Output of a DFT surrogate for real and hypothetical materials

[ML-r2SCAN+U] CuGa2O4 (P42/mcm): site magnetic moment (max.) = 0.69 μ_B
[ML-DFT-r2SCAN] C₁₀H₁₇N₃O₆ (P1̄, No. 2): band center of the strongest IR absorption = 3056 cm⁻¹
[ML-r2SCAN + spin-orbit coupling] Cl₃Fr₃H₃KNa₂O₃ (P2₁/m, No. 11): valence-band spin-splitting coefficient α = 0.0000 eV Å
[ML-DFT-r2SCAN] CuCSe2 (Pna21): m_h* along c = 1.40 mₑ
[ML-DFT-r2SCAN] BeNiO₂ (P4₂/mmc, No. 131): predicted derivative of the band gap with respect to ln V = -0.26 eV
[ML-r2SCAN+rVV10] α-GeO₈P₂Sr: E_coh = 5.61 eV atom⁻¹
[ML-DFT-r2SCAN] In₂O₉Sc₄ (P3̄c1, No. 165): specific heat c_v at 298 K = 0.527 J g⁻¹ K⁻¹
[ML-DFT-r2SCAN] Fe₂O₅Zr (C2/c, No. 15), V_O⁰: change in net spin moment caused by a single vacancy = 0.007 μ_B
[ML-DFT-r2SCAN] magnetoplumbite-type Ga₁₂O₁₉Pb: total integrated IR intensity = 22238 km/mol
[ML-DFT-r2SCAN] Au₂Sc₈V (C2/m, No. 12): reflectivity for light of wavelength 633 nm = 51.8 %
[ML-r2SCAN+rVV10] Pm-3m Mg3NF3(100) on P63/mmc Ta3AlC2(0001): shortest nearest-neighbor distance across the interface = 2.20 angstrom
[ML-r2SCAN+rVV10] BaBi3 (Immm): ρλ along the worst axis = 42.4 ×10⁻¹⁶ Ω m²
[ML-DFT-r2SCAN] ClCu₂Se (P6̄2c, No. 190): site magnetic moment (max.) = 0.190 μ_B
[ML-DFT-r2SCAN] Ti13Fe15Ni2Sb2As12 (P3m1): 13 component of the elastic stiffness tensor in Voigt notation = 86 GPa
[ML-DFT-r2SCAN] Ag₂Ba₃Eu₄ (C2/m, No. 12): colour parameter L* = 78.1
[ML-DFT-r2SCAN] Mn₂O₆SbTm (C2/c, No. 15) (remark: 4f levels left out): band gap pressure coefficient = 10 meV/GPa